crystal, theory, remark, ρ [g/cm³]
amorphous 49.7ZrO₂–37.3SnO₂–6.8In₂O₃–6.2Ga₂O₃ (mol%), ML-r2SCAN+rVV10, a learned potential made the glass, 5.96
amorphous Si79La21 oxide, ML-r2SCAN+rVV10, a learned potential made the glass, 3.23
amorphous As₃₀Sb₄₅Te₂₅, ML-r2SCAN+rVV10, a learned potential made the glass, 5.82
amorphous Y87Al13 oxynitride with 41% N, ML-r2SCAN+rVV10, a learned potential made the glass, 4.87
amorphous 58.1In₂O₃–29.1SnO₂–12.8Ga₂O₃ (mol%), ML-r2SCAN+rVV10, a learned potential made the glass, 6.64
amorphous Sb₆₆Ge₁₄S₂₀, ML-r2SCAN+rVV10, a learned potential made the glass, 5.44
amorphous Ga37In36Sn27 oxide, ML-r2SCAN+rVV10, a learned potential made the glass, 6.29
amorphous 72In₂O₃–17Ga₂O₃–11Al₂O₃ (mol%), ML-r2SCAN+rVV10, a learned potential made the glass, 6.30